Compound	Symmetry	System	Method	Remark	Result
AlCoSr2Se5	No. 36	Li_Sr, growth conditions most conducive to defect formation	ML-r2SCAN+rVV10 with HSE06 band edges	further charges may be stable	ΔH_f (E_F = E_VBM + E_g/2) 0.64 eV
Zr3PbO8	No. 1	Vac_Zr, growth conditions most conducive to defect formation	ML-r2SCAN with HSE06 band edges	further charges may be stable	ΔH_f (E_F = E_VBM + E_g/2) 5.26 eV
WSrBa2O6	No. 12	Au_O, growth conditions most conducive to defect formation	ML-r2SCAN with HSE06 band edges	further charges may be stable	ΔH_f (E_F = E_VBM + E_g/2) 2.12 eV
cinnabar mercury telluride	-	F_Te, growth conditions most conducive to defect formation	ML-r2SCAN+rVV10 with HSE06 band edges	further charges may be stable	ΔH_f (E_F = E_VBM + E_g/2) 0.99 eV
ZrGeTe4	No. 36	As_Te, growth conditions most conducive to defect formation	ML-r2SCAN+rVV10 with HSE06 band edges	further charges may be stable	ΔH_f (E_F = E_VBM + E_g/2) 0.37 eV
cadmium silicon arsenide	No. 122	O_As	an ML model of the study of a defect (r2SCAN+rVV10, against HSE06's band edges)	further charges may be stable	energy of formation of the defect with the Fermi energy at the gap centre, in the growth limit that favours it 2.28 eV
ferroelectric orthorhombic hafnium oxide	-	Cu_i, growth conditions most conducive to defect formation	ML-r2SCAN with HSE06 band edges	further charges may be stable	ΔH_f (E_F = E_VBM + E_g/2) 3.76 eV
SnCuGd3S7	No. 173	Gd_i, growth conditions most conducive to defect formation	ML-r2SCAN with HSE06 band edges	further charges may be stable	ΔH_f (E_F = E_VBM + E_g/2) 3.23 eV
Zr3Tm3RbK2Se12	No. 2	Br_Se, growth conditions most conducive to defect formation	ML-r2SCAN+rVV10 with HSE06 band edges	further charges may be stable	ΔH_f (E_F = E_VBM + E_g/2) -0.06 eV
Co3BiS6	No. 160	Vac_Co, growth conditions most conducive to defect formation	ML-r2SCAN+rVV10 with HSE06 band edges	further charges may be stable	ΔH_f (E_F = E_VBM + E_g/2) 1.37 eV
indium phosphide	No. 216	Mg_In	an ML model of the study of a defect (r2SCAN+rVV10, against HSE06's band edges, with one trapped carrier's self-interaction removed)	further charges may be stable	energy of formation of the defect with the Fermi energy at the gap centre, in the growth limit that favours it 0.46 eV
Cd2HgSeTe2	No. 36	Vac_Se, growth conditions most conducive to defect formation	ML-r2SCAN+rVV10 with HSE06 band edges	further charges may be stable	ΔH_f (E_F = E_VBM + E_g/2) 1.31 eV
cesium hydroxide	No. 62	N_O, growth conditions most conducive to defect formation	ML-r2SCAN with HSE06 band edges	further charges may be stable	ΔH_f (E_F = E_VBM + E_g/2) 2.24 eV
CaOHI	No. 12	Vac_Ca, growth conditions most conducive to defect formation	ML-r2SCAN with HSE06 band edges	further charges may be stable	ΔH_f (E_F = E_VBM + E_g/2) 1.71 eV
InZn2CuSe4	No. 121	N_Se, growth conditions most conducive to defect formation	ML-r2SCAN with HSE06 band edges	further charges may be stable	ΔH_f (E_F = E_VBM + E_g/2) 2.63 eV
W3V2O14	No. 1	Lu_V, growth conditions most conducive to defect formation	ML-r2SCAN with HSE06 band edges	further charges may be stable	ΔH_f (E_F = E_VBM + E_g/2) 3.32 eV
ordered ZnGeAs1.5P0.5	No. 5	Li_Zn, growth conditions most conducive to defect formation	ML-r2SCAN with HSE06 band edges	further charges may be stable	ΔH_f (E_F = E_VBM + E_g/2) 0.23 eV
sodium metavanadate	No. 148	Nb_Na, growth conditions most conducive to defect formation	ML-r2SCAN with HSE06 band edges	further charges may be stable	ΔH_f (E_F = E_VBM + E_g/2) -1.15 eV
Cu3Y3Sb4	No. 220	Zr_Y, growth conditions most conducive to defect formation	ML-r2SCAN with HSE06 band edges	further charges may be stable	ΔH_f (E_F = E_VBM + E_g/2) 0.63 eV
ilmenite-type calcium stannate	-	F_O, growth conditions most conducive to defect formation	ML-r2SCAN with HSE06 band edges	further charges may be stable	ΔH_f (E_F = E_VBM + E_g/2) 0.00 eV
Sr4CaSi2N6	Fddd	Si vacancy, in the growth that favours it most	ML-r2SCAN with HSE06 band edges	further charges may be stable	ΔH_f (E_F = E_VBM + E_g/2) 3.46 eV
IrBiS	No. 29	Ga_Ir, growth conditions most conducive to defect formation	ML-r2SCAN+rVV10 with HSE06 band edges	further charges may be stable	ΔH_f (E_F = E_VBM + E_g/2) 1.18 eV
AlMg2CuS4	No. 121	Al_Mg, growth conditions most conducive to defect formation	ML-r2SCAN with HSE06 band edges	further charges may be stable	ΔH_f (E_F = E_VBM + E_g/2) 0.37 eV